Estimated by a model fitted to DFT

ML-HSE06 predicts that the Mn_Al-Zn_Al complex in α-Al2O3 (remark: shallow levels aren't counted) has a location of ε(0/-1) above the valence band edge of 2.68 eV. ML-estimated HSE06 gives an Ag atom occupying an In site next to C on the In site in zinc-blende InP (remark: shallow levels aren't counted) a thermodynamic 0/-1 level above the valence band of 0.39 eV. surrogate HSE06 predicts that the C-on-N substitution and the Fe-on-Al substitution on neighbouring sites in wurtzite AlN (P63mc) has a reaction energy gain for C_N(-1) + Fe_Al(-1) → C_N–Fe_Al(-2) of -0.71 eV. ML-predicted HSE06 predicts that a single Co interstitial and As on the N sublattice side by side in BN (F-43m) has a neutral complex dissociation energy of 0.58 eV. ML-estimated r2SCAN gives interstitially diffusing Bi with charge +1 in zinc-blende ZnTe a migration energy of 0.98 eV. surrogate HSE06 predicts that the Cu_Hf-F_O pair in monoclinic HfO2 has a neutral binding energy of 5.38 eV. surrogate HSE gives a complex of a sodium dopant on a silicon site and vanadium in an interstitial position in alpha-quartz O2Si (remark: shallow levels aren't counted) a transition level above valence band (+2/+1) of 0.49 eV. ML-HSE06 gives vacancy-assisted F on Si sites (with V_Si), q = +1 in silicon an activation energy for migration of 2.67 eV. ML-estimated HSE06 predicts that Hf substituting for Ge and S substituting for Ge on neighbouring sites in Ge-I has a charge-conserving binding energy for Hf_Ge(0) + S_Ge(+2) → Hf_Ge–S_Ge(+2) of 0.65 eV. ML-predicted HSE06 gives F on N's site next to Sn on Ga's site in wurtzite GaN (P63mc) a binding energy (positive if they attract) (between neutral defects) of 1.11 eV. ML-estimated HSE06 gives Ca on Zr's site next to P on O's site in monoclinic ZrO2 (P21/c) (remark: shallow levels aren't counted) a transition level above valence band (-1/-3) of 3.14 eV. ML-estimated HSE06 gives a nearest-neighbor pair of Cu substituting for Ga and C on the Ga site in zinc-blende GaAs (F-43m) (remark: shallow levels aren't counted) a 0/-1 level relative to the VBM of 0.29 eV. ML-estimated HSE06 predicts that substitutional zinc on the carbon sublattice beside substitutional phosphorus on the silicon sublattice in 4H-SiC has a neutral-state association energy of 3.48 eV. ML-HSE06 gives the Si_O substitutional defect immediately neighbouring As occupying one Ti site in tetragonal SrTiO3 (I4/mcm) a binding energy (positive if they attract) (As_Ti(+1) + Si_O(+4) → As_Ti–Si_O(+5)) of 0.83 eV. ML-HSE06 gives one Mn atom in an interstitial position immediately neighbouring the Li_i defect in bixbyite Y2O3 (remark: shallow levels aren't counted) a +1/0 level below the conduction band minimum of 0.99 eV. ML-estimated HSE06 gives As on O's site next to a vacancy of La in hexagonal La2O3 (P-3m1) a stabilization energy of the pair in As_O(+3) + v_La(-3) → As_O–v_La(0) of 3.65 eV.